Estimated by a model fitted to DFT

1. P-4m2 Si3Ge(110) [diamond structure (100)] on P21/m ZrSe3(001): surrogate r2SCAN+rVV10 work of separation 0.4 J/m²
2. Sb(0001) on KTaO3(110) (cubic perovskite structure): surrogate r2SCAN+rVV10 (remark: this method failed a lab check: a work of adhesion's change between two substrates) work of separation 0.3 J/m²
3. C54-type TiSi2(111)–Al(111) interface: surrogate r2SCAN+rVV10 (remark: this method has passed no lab check, and failed one on pairs that react) work of separation 1.8 J/m²
4. CuAu3(100) (Pm-3m) deposited on NbN(10-10) (P-6m2): surrogate r2SCAN+rVV10 work of separation 2.2 J/m²
5. Hf5Si3(0001) (P63/mcm) deposited on GaAs(111)B (F-43m): surrogate r2SCAN+rVV10 (remark: this method failed a lab check: work of separation) work of separation 3 J/m²
6. Pm-3m MgAg(100) on Fm-3m Li3Sb(111): surrogate r2SCAN+rVV10 (remark: this method failed a lab check: work of separation) work of separation 1 J/m²
7. PbTe(100) (Fm-3m) deposited on AlTaO4(010) (Pbcn): surrogate r2SCAN+rVV10 work of separation 0.8 J/m²
8. Fe3Al(111) (Fm-3m) deposited on Pt2Ge3(100) (Pnma): surrogate r2SCAN+rVV10 work of separation 3.8 J/m²
9. Pnma Pt2Ge3(201) on P63mc CdS(11-20): surrogate r2SCAN+rVV10 (remark: this method failed a lab check: work of separation) work of separation 0.8 J/m²
10. TaB(111)–Be(0001) interface: surrogate r2SCAN+rVV10 (remark: this method has passed no lab check, and failed one on pairs that react) work of separation 3.7 J/m²
11. InGaO3(0001) (P63/mmc) deposited on AlInAs2(112) (P-4m2) [zincblende (110)]: surrogate r2SCAN+rVV10 work of separation 1.6 J/m²
12. B-terminated Ta2B(001)–Ta(110) interface: surrogate r2SCAN+rVV10 (remark: this method has passed no lab check, and failed one on pairs that react) work of separation 5.4 J/m²
13. TaB2(10-11) (P6/mmm) deposited on CaMg2Bi2(0001) (P-3m1): surrogate r2SCAN+rVV10 (remark: this method failed a lab check: work of separation) work of separation 1.3 J/m²
14. V3Ge(110) (Pm-3n) deposited on NiAl(110) (Pm-3m): surrogate r2SCAN+rVV10 work of separation 4.3 J/m²
15. Sc(0001) on VC(001) (rock salt structure): surrogate r2SCAN+rVV10 (remark: this method has passed no lab check, and failed one on pairs that react) work of separation 3.6 J/m²
16. MgBe2N2(0001) (P-3m1) deposited on AlGaAs2(100) (P-4m2) [zincblende (110)]: surrogate r2SCAN+rVV10 work of separation 0.5 J/m²